Q: What does ML-HSE06 + spin-orbit coupling give for the interface of In$_x$Ga$_{1-x}$P (x = 0.75) with InAs$_{1-x}$P$_x$ (x = 0.8125), pseudomorphic on InP(001)?
A: The predicted first layer's gap is 1.34 eV.

Task: estimate the ML-r²SCAN result for rhombohedral Fe$_2$Li$_2$Ga (R-3m, no. 166).
Answer: Young's modulus 97 GPa